Estimates, from a fitted model

# ML-estimated C_13 [GPa]; ML-estimated Hill shear modulus [GPa]
Ba0.6Sr0.4HF: 33.9 25.3
Rb$_{0.25}$K$_{0.75}$TlF$_{4}$: 23.3 15.7
F$_{2}$: 2.73 3.52
Zn$_{0.16}$Ga$_{7.84}$CoLu$_{2}$: 53 49.8
CsLiWO$_{4}$: 15.7 11.9
Cu$_{2}$PbO$_{4}$: 100 40.9
Li2O2Sr: 42.6 56
KNaO4Se: 20.5 17.4
CdS$_{0.97}$Se$_{0.03}$: 46.8 17.7
ZrAl2.99Ga0.01: 49.6 82
RuSi$_{1.576}$B$_{0.394}$: 137 111
Sm0.05Dy0.95VO4: 81 52
Ir$_{0.81}$Cr$_{0.19}$O$_{2}$: 211 99
K0.92B0.08N3: 11.0 10.3
Mo$_{5}$AlNi$_{2}$: 139 100
hexagonal Al$_{0.63}$Y$_{0.37}$N [P6$_{3}$mc, #186]: 111 82
K$_{0.4}$Rb$_{0.6}$LiSO$_{4}$: 21.1 18.1
hexagonal Al$_{0.83}$Sc$_{0.17}$Sb [P6$_{3}$mc, #186]: 34.3 24.8
Na14Mg2O9: 31.5 34.2